Crystal	Space group	Theory	Average electron effective mass [m_e]
C₁₄H₁₁N₃Sc₂	P1̄	ML-r2SCAN+rVV10	5.3
Cu₂Hf₂Si₃N₆	R3̄m	ML-r2SCAN+rVV10	0.53
LaPb₄TlSe₆	I4₁/amd	ML-r2SCAN+rVV10	0.216
Mo₂PrNaO₈	P6₃/mcm	ML-r²SCAN	2.48